Estimated by a model fitted to DFT

D019 Ti3Al (0001) on a cubic Ca (110) substrate by surrogate r²SCAN+rVV10 -> ideal work of separation 1.84 J/m2